# Properties predicted by machine learning for known or invented materials

ML-r²SCAN with HSE06 band edges run on YIr₂/aluminum phosphide (110) Schottky contact (remark: this method failed a lab check) finished: n-type Schottky barrier height = 0.62 eV
ML-r²SCAN with HSE06 band edges run on YIr₂/gallium arsenide (001) Schottky contact (remark: this method failed a lab check) finished: n-type Schottky barrier height = 0.36 eV
ML-r²SCAN with HSE06 band edges run on ZrRh₃/β-Ga₂O₃(001) Schottky contact (remark: this method failed a lab check) finished: n-type Schottky barrier height = 0.23 eV
ML-r²SCAN with HSE06 band edges run on Er₂Pt/gallium arsenide (001) Schottky contact (remark: this method failed a lab check; 4f levels left out) finished: n-type Schottky barrier height = 0.24 eV
ML-r²SCAN with HSE06 band edges run on TaNi₂/gallium nitride (0001̄) Schottky contact (remark: this method failed a lab check) finished: n-type Schottky barrier height = 0.96 eV
ML-r²SCAN with HSE06 band edges run on dititanium nitride/gallium arsenide (110) Schottky contact (remark: this method failed a lab check) finished: n-type Schottky barrier height = 0.53 eV
ML-r²SCAN with HSE06 band edges run on CaGe/O-terminated diamond(111) Schottky contact (remark: this method failed a lab check) finished: n-type Schottky barrier height = 3.78 eV
ML-r²SCAN with HSE06 band edges run on niobium dihydride/diamond(001) Schottky contact (remark: this method failed a lab check) finished: n-type Schottky barrier height = 4.18 eV